Rough figures, taken from calculations and perturbed at random

[approximate HSE06] diamond cubic Si, Ge(Si)-Pt(Si) associate: binding energy of the complex ((Ge(Si)–Pt(Si))^{2+} from Ge(Si)^{0} + Pt(Si)^{2+}, positive = bound) = -0.58 eV